Estimates for ideal, clean interfaces

| Crystal | Functional | Remark | Work of separation [J/m²] |
|---|---|---|---|
| Ag3Sn(100) grown on TaB2(0001) | estimated r2SCAN+rVV10 | - | 3.37 |
| CoGa(110) grown on cubic CdSe(110) | estimated r2SCAN+rVV10 | this method failed a lab check: work of separation | 1.1 |